Approximate values: calculated results with some random noise added.

The energy at the substitutional site in the second Si atomic layer relative to the main interface site obtained with approximate HSE06 for a substitutional As impurity (Ge or Si site) at the Si0.75Ge0.25-on-Si(001) interface (2D concentration of 1.69×10¹⁴ atoms per cm²) (remark: the alloy is an ordered stand-in) is 0.0 eV.
In the case of GaP0.9375Sb0.0625/In0.0625Al0.9375P on a (001) GaAs0.3125P0.6875 substrate, the VBO (first layer − the second layer) from approximate HSE06 + SOC is about 0.77 eV.
Evaluating the separation work for P6/mmm TaB2(0001) on I4mm Pb2ZrTiO6(100) [perovskite (110)] (remark: this method failed a lab check: work of separation) with approximate r²SCAN+rVV10 gives about 3.3 J/m2.
In the approximate r²SCAN+rVV10 with HSE06 band edges description of 1L-HfSeS/1L-Mo0.5W0.5Se2, the CBO (top layer − the bottom layer) is about -1.34 eV.
We report the approximate HSE06 E_b (> 0 is attractive) for neutral pair from neutral constituents for a complex of a substitutional Ga impurity at the Hf site and the H interstitial in monoclinic hafnium zirconate (Pc, No. 7, alloy with ordered site occupancy) as about 4.93 eV.
Method: approximate r²SCAN+rVV10 with HSE06 band edges; property: CBO (top layer − the bottom layer); structure: 1L-SnSe2/1L-MoS2; value: -0.74 eV.
The GB segregation energy E_seg per defect that approximate LDA (VASP) assigns to the Σ5(210) Co GB co-doped with C (interstitial position 1) and P (compact substitutional position) in a cell 2 times the base size is -0.47 eV.
The approximate HSE06 data give the E_b (> 0 is attractive) for S(N)^{+1} + Si(B)^{+1} ⇌ (S(N)-Si(B))^{+2} for a complex of a substitutional S impurity at the N site and a substitutional Si impurity at the B site in cubic boron nitride (F-43m, No. 216) as -2.1 eV.
If you need the upper limit on E_mig for 3D diffusion for interstitial Zn diffusion in cubic carbon (Fd-3m, No. 227, diamond-cubic, q = 0) (remark: At the lowest form the closed shell isn't the lowest electronic state; In r2SCAN, at the lowest form, the triplet lies only -0.04 eV from the closed shell before it relaxes, and no path was calculated in it), approximate r2SCAN gives about 1.85 eV.
Using approximate HSE06, we find that the E_b (> 0 is attractive) for neutral pair from neutral constituents for a complex of a substitutional F impurity at the O site and a Hf vacancy in hafnon (hafnium orthosilicate) is 5.5 eV.
Checked the approximate HSE06 (+1/-2) defect level below the bottom of the conduction band for a complex of a substitutional N impurity at the O site and a Zn vacancy in wurtzite zinc(II) oxide (remark: N_O–v_Zn can rearrange into a lower defect) and got about 0.50 eV.
Turning to Se_Si in the amorphous layer of the a-Ti0.50(Si,Ge)0.50/Si0.5Ge0.5 contact (wide sample 6, site 1, neighbors: 3 Ge + 1 Si), the approximate HSE06 + SOC electron injection barrier shift amounts to about -0.1 eV.
The approximate r²SCAN+rVV10 prediction for the unrelaxed W_sep of SnSe2 monolayer in contact with Cu(100) (remark: the sheet didn't stay whole) is about 1.8 J/m2.
The entry for a complex of a substitutional F impurity at the O site and a Ge vacancy in hexagonal germanium oxide (remark: F_O–v_Ge(-3) may not be converged; F_O–v_Ge can rearrange into a lower defect) records the approximate PBE0 (-1/-3) defect level above the top of the valence band as about 4.87 eV.
Density functional theory with approximate r²SCAN+rVV10 with HSE06 band edges puts the VBO (bottom layer − the top layer) for 1L-GaSe/1L-GaGeTe (remark: this method failed a lab check: barrier for holes) at 1.2 eV.
For an interstitial copper impurity at the film-substrate interface of Si0.5Ge0.5 on Si(110) (2D concentration of 0.6×10¹⁴ atoms per cm²) (remark: the alloy is an ordered stand-in), the E_seg (relative to bulk Si0.5Ge0.5) at the approximate r2SCAN level of theory is about -0.21 eV.
The E(impurity at interface) − E(impurity in bulk Si) that approximate HSE06 assigns to a substitutional Al impurity (Ge or Si site) at the Si0.75Ge0.25-on-Si(110) interface (2D concentration of 1.19×10¹⁴ atoms per cm²) (remark: the alloy is an ordered stand-in) is -0.15 eV.
With the approximate r2SCAN functional, the migration barrier in all three dimensions for interstitial Ti diffusion in cubic gallium(III) arsenide (F-43m, No. 216, zinc-blende, q = +1, unpaired electrons: 3) works out to 1.5 eV.
